Values estimated by a neural network for materials that may not exist

Formula; Space group; Theory; ρλ along the worst axis [×10⁻¹⁶ Ω m²]
Zr12TiRhPb2O8; P4mm; ML-DFT (r2SCAN); 91
Ba5PtAg2Se; Cmc2_1; ML-DFT (r2SCAN); 103
BaSn2Bi3; Pmmn; ML-r2SCAN+rVV10; 111
Y2NiIrSi4; Amm2; ML-DFT (r2SCAN); 34.7